a-Al2O3 with an In3V overlayer by ML-r2SCAN (remark: a learned potential made the glass; this method failed a lab check) -> effective work function 4.05 eV
a-HfO2 with a CdLu overlayer by ML-r2SCAN (remark: a learned potential made the glass; this method failed a lab check) -> effective work function 3.31 eV
a-Al2O3 with a largely disordered Ta3Pd overlayer, with 7 O/nm² at the interface by ML-r2SCAN (remark: a learned potential made the glass; this method failed a lab check) -> effective work function 4.15 eV
a-Al2O3 with a crystalline Au3MoC4 overlayer by ML-r2SCAN (remark: a learned potential made the glass; this method failed a lab check) -> effective work function 4.56 eV
largely disordered CdTc on amorphous HfO2 with 4.5 O/nm² between them by ML-r2SCAN (remark: a learned potential made the glass; this method failed a lab check) -> effective work function 4.66 eV
crystalline Hf3ScN4 on amorphous Al2O3 by ML-r2SCAN (remark: a learned potential made the glass; this method failed a lab check) -> effective work function 4.91 eV
a-HfO2 with a Sn3Ni overlayer, with 2 O/nm² at the interface by ML-r2SCAN (remark: a learned potential made the glass; this method failed a lab check) -> effective work function 4.67 eV
a-SiO2 with a Lu3Ti overlayer by ML-r2SCAN (remark: a learned potential made the glass; this method failed a lab check) -> effective work function 3.30 eV
a-ZrO2 with an In3Pt overlayer by ML-r2SCAN (remark: a learned potential made the glass; this method failed a lab check) -> effective work function 4.00 eV
a-HfO2 with a crystalline La3V overlayer, with 4.5 O/nm² at the interface by ML-r2SCAN (remark: a learned potential made the glass; this method failed a lab check) -> effective work function 3.31 eV
a-HfSiO4 with a Tl3Be overlayer, with 2 O/nm² at the interface by ML-r2SCAN (remark: a learned potential made the glass; this method failed a lab check) -> effective work function 4.36 eV
a-ZrO2 with a CuMg overlayer by ML-r2SCAN (remark: a learned potential made the glass; this method failed a lab check) -> effective work function 3.56 eV
a-ZrO2 with a crystalline Ti3Pb overlayer by ML-r2SCAN (remark: a learned potential made the glass; this method failed a lab check) -> effective work function 3.66 eV
a-ZrO2 with a SrTa overlayer by ML-r2SCAN (remark: a learned potential made the glass; this method failed a lab check) -> effective work function 3.53 eV
a-SiO2 with a BiTi overlayer by ML-r2SCAN (remark: a learned potential made the glass; this method failed a lab check) -> effective work function 4.24 eV
AuPt on amorphous HfO2 with 7 O/nm² between them by ML-r2SCAN (remark: a learned potential made the glass; this method failed a lab check) -> effective work function 6.36 eV
a-ZrO2 with a crystalline Nb3Ru overlayer, with 4.5 O/nm² at the interface by ML-r2SCAN (remark: a learned potential made the glass; this method failed a lab check) -> effective work function 3.94 eV
largely disordered Tl3Ni on amorphous Al2O3 by ML-r2SCAN (remark: a learned potential made the glass; this method failed a lab check) -> effective work function 3.79 eV
Cr3Mg on amorphous SiO2 by ML-r2SCAN (remark: a learned potential made the glass; this method failed a lab check) -> effective work function 3.42 eV
a-Al2O3 with a crystalline Zr3Sc overlayer, with 7 O/nm² at the interface by ML-r2SCAN (remark: a learned potential made the glass; this method failed a lab check) -> effective work function 3.32 eV
a-HfSiO4 with a crystalline Mn3Al overlayer by ML-r2SCAN (remark: a learned potential made the glass; this method failed a lab check) -> effective work function 4.31 eV
a-Al2O3 with a crystalline Mo3NiC4 overlayer by ML-r2SCAN (remark: a learned potential made the glass; this method failed a lab check) -> effective work function 4.32 eV
a-SiO2 with a largely disordered Ba3Nb overlayer by ML-r2SCAN (remark: a learned potential made the glass; this method failed a lab check) -> effective work function 2.79 eV
a-Al2O3 with an Au3W overlayer by ML-r2SCAN (remark: a learned potential made the glass; this method failed a lab check) -> effective work function 4.72 eV
a-HfO2 with a largely disordered AgZr overlayer by ML-r2SCAN (remark: a learned potential made the glass; this method failed a lab check) -> effective work function 3.56 eV
a-Al2O3 with a crystalline PbAl overlayer, with 2 O/nm² at the interface by ML-r2SCAN (remark: a learned potential made the glass; this method failed a lab check) -> effective work function 3.90 eV
a-ZrO2 with a crystalline Re3Ti overlayer by ML-r2SCAN (remark: a learned potential made the glass; this method failed a lab check) -> effective work function 4.01 eV
a-Al2O3 with a crystalline Ni3ZrN4 overlayer, with 7 O/nm² at the interface by ML-r2SCAN (remark: a learned potential made the glass; this method failed a lab check) -> effective work function 5.46 eV
a-HfO2 with an InCd overlayer by ML-r2SCAN (remark: a learned potential made the glass; this method failed a lab check) -> effective work function 3.85 eV
crystalline NbZr on amorphous ZrO2 with 4.5 O/nm² between them by ML-r2SCAN (remark: a learned potential made the glass; this method failed a lab check) -> effective work function 3.60 eV
a-HfO2 with a Ca3W overlayer, with 7 O/nm² at the interface by ML-r2SCAN (remark: a learned potential made the glass; this method failed a lab check) -> effective work function 3.29 eV
a-ZrO2 with a ReZr overlayer by ML-r2SCAN (remark: a learned potential made the glass; this method failed a lab check) -> effective work function 3.71 eV